Machine-learning estimates, not calculations

ML-r2SCAN+rVV10 gives the cubic ErSb (100)/cubic ZrCoBi (110) interface (remark: this method failed a lab check: work of separation) a work of separation of 1.69 J/m².

ML-r2SCAN+rVV10 predicts that the tetragonal TlInTe$_{2}$ (100)/hexagonal CdSe (10$\bar{1}$0) interface has a work of separation of 0.28 J/m².

ML-r2SCAN+rVV10 predicts that Ti (0001) in contact with spinel-type MgAl$_{2}$O$_{4}$ (001) (remark: this method failed a lab check: a work of adhesion's change between two substrates) has a work of separation of 1.57 J/m².

ML-r2SCAN+rVV10 predicts that the hexagonal Ta$_{2}$AlC (0001)/trigonal MgI$_{2}$ (0001) interface (remark: this method failed a lab check: work of separation) has a work of separation of 0.33 J/m².

ML-r2SCAN+rVV10 gives the tetragonal TiGa$_{3}$ (112)/tetragonal WO$_{3}$ (001) interface (remark: this method failed a lab check: work of separation) a work of separation of 1.42 J/m².

ML-r2SCAN+rVV10 predicts that the cubic HoTe (100)/rhombohedral Ca$_{2}$PI (10$\bar{1}$4) interface (remark: this method failed a lab check: work of separation) has a work of separation of 0.94 J/m².

ML-r2SCAN+rVV10 predicts that Mo (110) in contact with monoclinic tungsten trioxide-type WO$_{3}$ (010) (remark: this method failed a lab check: a work of adhesion's change between two substrates) has a work of separation of 1.95 J/m².

ML-r2SCAN+rVV10 gives P4/nmm TaMoN(001) on P6/mmm VB2(10-12) a work of separation of 3.37 J/m².

ML-r2SCAN+rVV10 predicts that the orthorhombic HfTe$_{5}$ (021)/tetragonal Nb$_{4}$O$_{5}$ (100) interface has a work of separation of 1.83 J/m².

ML-r2SCAN+rVV10 gives Pnma PtSi(101) on Fm-3m Rb2Se(110) (remark: this method failed a lab check: work of separation) a work of separation of 0.95 J/m².

ML-r2SCAN+rVV10 gives I4/mcm CoSn2(110) on Pm-3m YMg(110) a work of separation of 2.15 J/m².

ML-r2SCAN+rVV10 predicts that the orthorhombic CaAg (001)/orthorhombic NdGaO$_{3}$ (001) interface (remark: this method failed a lab check: work of separation) has a work of separation of 1.61 J/m².